Estimates, from a fitted model

Columns: ML-estimated band gap [eV]; ML-estimated linear expansion coefficient [10⁻⁶ K⁻¹]; ML-estimated static dielectric constant; ML-estimated Debye characteristic temperature [K]; ML-estimated temperature of fusion [K]
Al₆Ca₃Si₃GeSe₁₉ 2.8 11.4 12.2 245 1172
Yb₀.₉₆Se₀.₀₄PO₄ 4.2 6.9 9.9 483 1926
Ca4NbFeO8 2.2 10.8 21.7 531 1989
CuF0.1P0.9S3 2.2 13.2 8.0 247 818
WO₁.₉S₀.₁Cl₂ 2.8 18.9 9.6 199 677
VH₆NO₄ 3.7 22.3 5.9 379 537
BiCuAs₂Se₆ [P3̄1c, #163] 0.9 14.3 29.1 174 756
Mg₅Sb₃O₉F 3.8 10.7 9.6 402 1477